However they are worded, all statements below give machine-learned estimates of the named method's results, not calculations or measurements. Some random noise has been added.

For Li on the Ge sublattice immediately neighbouring the As-on-Ge substitution in SiGe, ordered as zinc blende (the real alloy is random), the surrogate HSE06 binding energy (energy released when two neutral defects form a neutral pair) is 1.4 eV.
If surrogate HSE06 is used for SiGe (F-43m) with Nb at an interstitial site sitting right next to Y substituting for Ge, the resulting binding energy (energy released when two neutral defects form a neutral pair) is 2.25 eV.
The value we adopt for the surrogate HSE06 neutral binding energy (referenced to the two isolated neutral defects, positive if pairing is favoured) of the nearest-neighbour configuration of a single Ni interstitial and the Pd_Ge substitutional defect in SiGe (F-43m) is 1.6 eV.
With the surrogate r2SCAN+rVV10 functional, the relaxed adhesion energy (work per area to split the interface, minimized over which surface keeps the impurity) for Na(110) in contact with Al2O3(0001) (corundum structure) across an interface containing Mn at 6.1 atoms per nm² (remark: this method failed a lab check: a work of adhesion's change between two substrates) works out to about 1.0 J/m².
